{"compound": "Ca2VN3", "space_group": "C2/c", "system": "for T = 300 K", "method": "ML-DFT-r2SCAN", "lattice thermal conductivity in 100 nm grains [W/(m K)]": 2.84}
{"compound": "ZrFeCoSi2", "space_group": "I-4m2", "method": "ML-DFT-r2SCAN", "largest spin moment within a sphere [μB]": 0.66}
{"compound": "MoRh2Cu", "space_group": "Cmcm", "method": "ML-DFT-r2SCAN", "lowest plasmon [eV]": 10.9}
{"compound": "LiMgSb", "space_group": "R3m", "method": "ML-r2SCAN+rVV10", "vibrational free energy (50 K) [meV/atom]": 34.5}
{"compound": "Sr2Ca10AlGa2Au3", "space_group": "P1", "method": "ML-DFT-r2SCAN", "states at the Fermi level [per eV per atom]": 0.627}
{"compound": "Al2AmSe4", "space_group": "Cccm", "method": "ML-r2SCAN+rVV10", "volume [Å³ per atom]": 25.7}
{"compound": "Bi2TeSe2", "space_group": "R-3m", "method": "ML-r2SCAN shifted to the HSE06 gap+SOC", "refractive index at 589 nm (across c)": 5.25}
{"compound": "CeNdFe4CuSb14", "space_group": "Im-3", "method": "ML-DFT-r2SCAN", "interband ε2 (1.25 eV)": 30.9}
{"compound": "La2Co3PtGe4", "space_group": "P1", "method": "ML-DFT-r2SCAN", "permittivity at 633 nm (ε1)": 2.8}
{"compound": "CaMn3Ir2", "space_group": "P6mm", "method": "ML-DFT-r2SCAN", "daylight through a 10 nm film [%]": 23.2}
{"compound": "Mn6CuPt", "space_group": "P4/mmm", "method": "ML-DFT-r2SCAN", "cohesive energy [eV/atom]": 3.86}
{"compound": "SiS2 (silicon(IV) sulfide)", "space_group": "P21/c", "system": "substitutional Ti impurity at the Si site, at the chemical potential limit most favorable to the defect", "method": "ML-r2SCAN+rVV10 with HSE06 band edges", "remark": "further charges may be stable", "formation energy with Fermi level at valence band top (charge 0) [eV]": 0.84}
{"compound": "Zr3Si8Ru4S3", "space_group": "C2/m", "method": "ML-DFT-r2SCAN", "formation energy with spin-orbit coupling [eV/atom]": -0.79}
{"compound": "TlGdSiSe4", "space_group": "P21", "method": "ML-r2SCAN+rVV10 shifted to the HSE06 gap", "birefringence at long wavelengths": 0.080}
{"compound": "Ca3GaP3", "space_group": "Cmce", "system": "for T = 300 K", "method": "ML-r2SCAN+rVV10", "median lifetime (heat carriers) [ps]": 11.0}
{"compound": "Mg2ZrCl4F4", "space_group": "Pna21", "system": "for T = 300 K", "method": "ML-DFT-r2SCAN", "lattice thermal conductivity (c) [W/(m K)]": 1.40}